ML-DFT-r2SCAN gives Sc9TiCr3O24 in F-43m an ion-clamped dielectric constant (r²SCAN) of 6.99.

ML-r2SCAN+rVV10 with HSE06 band edges gives cubic TiC(100) on top of cubic SrO(100) (remark: this method failed a lab check) an Ec − EF at the interface of 2.39 eV.

ML-r2SCAN+rVV10 gives Ta4V10SbTe30 in P-6m2 a formation energy of -0.41 eV atom⁻¹.

ML-r2SCAN with HSE06's shift gives melt-quenched amorphous SiO2–Al2O3–HfO2 (53.8 mol% SiO2, 17 mol% Al2O3, 29.2 mol% HfO2) (remark: a learned potential made the glass; this method failed a lab check) an estimated Eg (Tauc) of 6.13 eV.

ML-DFT-r2SCAN gives crystalline Ta3CoN4 on amorphous Al2O3 with 2 O/nm² between them (remark: a learned potential made the glass) a rigid work of separation of 2.06 J m-2.

ML-DFT-r2SCAN gives Ca7Ag3N2(111) surface in Cmmm a work function φ of 2.89 eV.

ML-r2SCAN+rVV10 predicts that W(110) deposited on Ti-terminated Ti5Si3(0001) (remark: this method failed a lab check) has a work of separation W_sep of 4.15 J m-2.

ML-DFT-r2SCAN gives Sr4CeHf3O12 in C2/m an electron band mass of 48 m_e.

an ML model of the study of a defect (r2SCAN+rVV10, against HSE06's band edges) predicts that a Cr-for-As substitution in arsenic pentoxide (As2O5) in Pnma (remark: further charges may be stable) has a formation energy of the defect with the Fermi level at mid-gap, under growth conditions that favour it of 0.81 eV.

ML-r2SCAN+rVV10 with HSE06 band edges predicts that the wolframite-type InNbO4(110)/trigonal Se(10-10) interface has a valence band step from Se to InNbO4 of -2.30 eV.

ML-r2SCAN+U predicts that CaSmNiFeO6 in P-1 has a formation energy of -2.37 eV atom⁻¹.

ML-r2SCAN+rVV10 with HSE06 band edges gives the cubic BaF2(110)/loellingite FeAs2(101) interface a valence band step from FeAs2 to BaF2 of -4.40 eV.

ML-r2SCAN+rVV10 with HSE06 band edges predicts that L12 NbRh3(111) on top of cubic ScAuSn(110) (remark: this method failed a lab check) has an Ec − EF at the interface of 0.25 eV.

ML-DFT-PBEsol gives Bi2PtO5(310) surface in Cmc2_1 a VBM depth below vacuum of 5.34 eV.

ML-r2SCAN+rVV10 with HSE06 band edges predicts that monolayer MoS2 on Fe(100) (remark: this method failed a lab check) has an Ec − EF at the interface of 0.55 eV.

ML-r2SCAN+rVV10 gives K2SnH15S3N3O15 in P-1 an effective mass of holes of 24.7 m_e.